At the ML-DFT-r2SCAN level, the tetragonal PtS(101) surface (from the bulk band edges) shows a valence band maximum below the vacuum level of 5.82 eV. According to ML-r²SCAN+rVV10, the GaBeAgSe3(010) surface [Cm] (from the bulk band edges) has a valence band maximum below the vacuum level of 5.26 eV. At the ML-DFT-HSE06 level, the AlNiNa2O4(10-1) surface [P2/m] (from the bulk band edges) shows a valence band maximum below the vacuum level of 5.41 eV. At the ML-DFT-HSE06 level, the SnSr2As12S21(110) surface [Pmn21] (from the bulk band edges) shows a valence band maximum below the vacuum level of 6.07 eV. According to ML-DFT-HSE06, the (111) surface of BaGeCa2Se4 [P2/m] (from the bulk band edges) has a valence band maximum below the vacuum level of 4.68 eV. At the ML-r²SCAN+rVV10 level, the AgTbSeS(103) surface [I41md] (from the bulk band edges) (remark: 4f levels left out) shows a valence band maximum below the vacuum level of 5.00 eV. According to ML-DFT-HSE06, the (01-12) surface of Ca4NiO6 [R-3c] (from the bulk band edges) has a valence band maximum below the vacuum level of 3.53 eV. At the ML-DFT-HSE06 level, the SnCu2BaS4(10-10) surface [P3221] (from the bulk band edges) shows a valence band maximum below the vacuum level of 4.91 eV.